Sc₅TlHf₂ (space group No. 140), (102) surface plane; ML-r²SCAN; vacuum work function 3.47 eV
Sr₃Te₇ (space group No. 71), (010) surface plane; ML-r²SCAN+rVV10; vacuum work function 4.59 eV
LiIrGa₂ (space group No. 225), (110) surface plane; ML-r²SCAN+rVV10; vacuum work function 4.26 eV
RbAuIn2 (space group Cmcm), (101) surface; ML-r²SCAN+rVV10; vacuum work function 3.10 eV
LaReSi₂ (space group No. 187), (112̄4) surface plane; ML-r²SCAN; vacuum work function 3.60 eV
ScAl₃ (scandium trialuminide) (space group No. 59), (101) surface plane; ML-r²SCAN; vacuum work function 4.22 eV
Hf₈C₅ (space group No. 12), (111̄) surface plane; ML-r²SCAN; vacuum work function 3.49 eV
NdTiGe3 (space group Pbcm), (010) surface; ML-r²SCAN+rVV10; vacuum work function 4.23 eV
MoS (molybdenum monosulfide) (space group No. 65), (201) surface plane; ML-r²SCAN; vacuum work function 4.79 eV
Mo₃Be₂Si₃ (space group No. 63), (023) surface plane; ML-r²SCAN; vacuum work function 4.60 eV
SrRh₂Si₂ (space group No. 139), (001) surface plane; ML-r²SCAN; vacuum work function 1.65 eV
Cu₃SiGeTe₄ (space group No. 88), (001) surface plane; ML-r²SCAN; vacuum work function 4.81 eV